Ga₃TaYSi in Cm | ML-r2SCAN | incompressibility: 116 GPa
Tl4(C4H10S)F12·H2O in P1 | ML-r2SCAN | incompressibility: 14.1 GPa
Ga₂Pd₃V in P4/mmm | ML-r2SCAN | incompressibility: 159 GPa
Si5Ge10Te3Se4S8 in P-1 | ML-r2SCAN | incompressibility: 17.8 GPa
Sr₅FHf₄ in P4/mmm | ML-r2SCAN | incompressibility: 32.6 GPa
PuBa₂Te₄ in I4/mmm | ML-r2SCAN | incompressibility: 32.9 GPa
La2MnCoTa2 in I41/amd | ML-r2SCAN | incompressibility: 76 GPa
Zr₈P₄Se₃ in C2/m | ML-r2SCAN | incompressibility: 117 GPa